# Estimates from a network trained on simulations for known or invented materials (not first-principles results)

ML-r2SCAN+U run on PtCoSbO6 (P4_2nm) finished: formation enthalpy = -1.2 eV per atom
ML-r2SCAN run on ScBaAtO6 (P312) finished: formation enthalpy = -2.0 eV per atom
ML-r2SCAN+rVV10 run on HgYCsTe3 (Cmcm) finished: formation enthalpy = -1.2 eV per atom
ML-HSE06 run on NbY2O5 (Cmcm) finished: formation enthalpy = -3.3 eV per atom
ML-r2SCAN+U run on CsSrSiO3(OH) (P-1) finished: formation enthalpy = -2.6 eV per atom
ML-r2SCAN run on Bi2Sr2O5 (Ima2) finished: formation enthalpy = -2.1 eV per atom
ML-r2SCAN+rVV10 run on Ir2TiRb6Br12F6 (C2/m) finished: formation enthalpy = -1.8 eV per atom
ML-r2SCAN run on CuPd2Cr3 (P4/mmm) finished: formation enthalpy = 0.0 eV per atom